Surrogate-model predictions

crystal  method  remark  interfacial work of separation [J/m^2]
FeB (110) (Pnma)/Mo₂N (001) (I4₁/amd)  estimated r2SCAN+rVV10  -  3.49
I4/mcm Pt3Ge(211) on P63/mmc Tc(0001)  estimated r2SCAN+rVV10  -  4.39
P63/mmc RhTe(10-11) on F-43m GaAs(111)B  estimated r2SCAN+rVV10  this method failed a lab check: work of separation  1.4
Co₂Si (100) (Pnma)/DyCl₃ (021) (Cmcm)  estimated r2SCAN+rVV10  this method failed a lab check: work of separation  1.03